These calculated values have been blurred a little, so none is exact

Formula  Space group  System  Theory  Remark  Result
monoclinic HfO2  -  one In atom in place of a host Hf atom immediately neighbouring Ta occupying one Hf site  approximate HSE06  -  -1/-2 charge-state transition energy above the VBM 5.07 eV
zinc-blende InP  F-43m  complex of oxygen in place of one phosphorus atom and a missing phosphorus atom  approximate HSE06  the host may rearrange around O_P–v_P(0)  binding energy with the Fermi level at the conduction band's bottom 0.83 eV
zinc-blende GaAs  -  Be on Ga's site next to O on As's site  approximate HSE06  -  reaction energy gain for Be_Ga(-1) + O_As(+1) → Be_Ga–O_As(0) 0.79 eV
m-ZrO2  -  vacant oxygen site beside an oxygen vacancy  approximate HSE06  -  association energy for v_O(0) + v_O(+1) → v_O–v_O(+1) -0.46 eV
HfZrO4  Pc  N substituting for O next to Y on the Zr site, an ordered alloy  approximate HSE06  -  binding energy (positive if they attract) (N_O(-1) + Y_Zr(-1) → N_O–Y_Zr(-2)) 0.29 eV
InGaAs2  -  interstitially diffusing Fe in charge state +1, ordered zinc-blende, unpaired electrons: 3  approximate HSE06  The search reached its limit of time before it had tried every likely hop, so a lower path is likelier than usual  migration barrier (within the (0 0 1) plane) 0.1 eV
GeO2  -  interstitial Fe atom, q = +3, α-quartz, unpaired electrons: 5  approximate r2SCAN  -  migration barrier (along [0 0 1]) 0.17 eV
zinc-blende ZnSe  F-43m  Al atom occupying a Zn site paired with the Se vacancy  approximate HSE06  the host may rearrange around Al_Zn–v_Se(-1)  +1/-1 level relative to the VBM 2.06 eV
Ge  -  interstitially diffusing O with charge 0, diamond-cubic  approximate HSE06  At the highest saddle the closed shell isn't the lowest electronic state  migration barrier (in all three dimensions) 2.31 eV
4H-SiC  -  1NN complex of one F atom in place of a host C atom with Mg occupying one Si site  approximate HSE06  -  equilibrium binding energy at mid-gap 3.59 eV
2H-WS2  P63/mmc  substitutional Mo on the W site and C on the S sublattice side by side  approximate HSE06  -  transition level above valence band (0/-1) 0.15 eV
β-Ga2O3  -  nearest-neighbour pair of Li substituting for Ga and one In atom in place of a host Ga atom  approximate HSE06  -  binding energy (positive if they attract) (In_Ga(0) + Li_Ga(0) → In_Ga–Li_Ga(0)) 0.09 eV